Surrogate-model predictions

[ML-r2SCAN] ZnSe in F-43m, Cr migration by the interstitial mechanism, zinc-blende, charge +3: rate-limiting migration barrier = 1.06 eV
[estimated HSE06] rutile SnO2, Pd on interstitial sites with charge +4: energy barrier for diffusion (excluding formation) = 1.62 eV
[ML-estimated HSE06] silicon, Br_Si–V_Si pair in the -1 charge state: migration barrier = 1.72 eV
[estimated r2SCAN] Ga2O3 in C2/m, As migration by the vacancy mechanism, β-phase, on O's site, paired with a vacancy of O, charge +1: migration enthalpy = 2.67 eV
[ML-r2SCAN] Si3N4 in P63/m, O_N bound to a nearest-neighbour N vacancy, q = +4, β-phase: migration barrier = 3.36 eV
[ML-estimated r2SCAN] SiC in P63mc, interstitial As diffusion, 4H, charge -1: migration enthalpy = 1.61 eV
[ML-predicted r2SCAN] CdTe in F-43m, interstitial F carrying total charge -1, zinc-blende: activation energy for migration = 0.92 eV
[ML-r2SCAN] C54 TiSi2, substitutional H on the Ti sublattice diffusing with a Ti vacancy: kinetic barrier to long-range diffusion = 2.82 eV
[ML-r2SCAN] TaN in P-6m2, substitutional I on the Ta sublattice diffusing with a Ta vacancy, WC-type: rate-limiting migration barrier = 3.81 eV
[ML-r2SCAN] fcc Rh, Zr_Rh-V_Rh pair: rate-limiting migration barrier = 1.91 eV
[ML-HSE06] ZnTe, H interstitial carrying total charge +1, zinc-blende: long-range migration barrier = 0.5 eV
[ML-HSE06] WS2 in P63/mmc, +3 state of mobile interstitial Cr, bulk 2H: activation energy for migration = 1.24 eV
[ML-estimated r2SCAN] ZrO2, -1 state of interstitial Au, tetragonal: long-range migration barrier = 1.32 eV
[ML-predicted HSE06] InGaZnO4 in P2/m, migration of interstitial arsenic, ordered crystalline, charge +5: migration energy = 2.09 eV
[ML-r2SCAN] GaP, vacancy-assisted Si on P sites (with V_P) carrying total charge -1, zinc-blende: migration enthalpy = 2.72 eV
[ML-predicted r2SCAN] monoclinic HfO2, Ti interstitial carrying total charge 0: activation energy for migration = 2.46 eV
[ML-r2SCAN] quartz-type GeO2, B interstitial in charge state -1: migration barrier = 2.18 eV
[ML-estimated HSE06] Al2O3, Mo interstitial carrying total charge +3, θ-phase: migration barrier = 1.65 eV
[ML-estimated HSE06] Ge in Fd-3m, W_i in charge state +2, diamond-cubic: rate-limiting migration barrier = 1.19 eV
[ML-predicted HSE06] CaF2, -1 state of interstitially diffusing As, fluorite-type: migration barrier = 0.65 eV
[ML-estimated r2SCAN] TiO2, Te interstitial carrying total charge +4, anatase: migration barrier = 1.83 eV
[ML-estimated r2SCAN] C, Lu on interstitial sites, q = +3, diamond-cubic: migration energy = 2.85 eV
[surrogate r2SCAN] GaAs in F-43m, -1 state of C atom at an interstitial site, zinc-blende: kinetic barrier to long-range diffusion = 0.91 eV
[surrogate r2SCAN meta-GGA] α-quartz SiO2, vanadium hopping between interstitial positions, q=+1: migration barrier = 0.76 eV
[ML-predicted r2SCAN] Ir in Fm-3m, Be_Ir + V_Ir complex, fcc: activation energy for migration = 1.74 eV
[ML-r2SCAN] Nb in Im-3m, Lu on Nb moving with a neighbouring V_Nb, bcc: activation energy for migration = 1.12 eV
[surrogate r2SCAN] TiN in Fm-3m, Zn(N) diffusing via V(N), rock-salt: migration barrier = 3.38 eV
[surrogate r2SCAN] AlN in P63mc, Sb(i) [0], wurtzite: migration energy = 1.34 eV
[surrogate r2SCAN] Ti, Cl on Ti moving with a neighbouring V_Ti, hcp: energy barrier for diffusion (excluding formation) = 1.04 eV
[surrogate r2SCAN] fcc Ag, He on interstitial sites: migration energy = 0.12 eV
[surrogate HSE06] GaSb, interstitially diffusing Mn in charge state +2, zinc-blende: long-range migration barrier = 0.59 eV
[ML-estimated r2SCAN] HfZrO4 in Pc, Mn in interstitial configuration in the +3 charge state, ordered ferroelectric: hopping barrier for long-range diffusion = 2.21 eV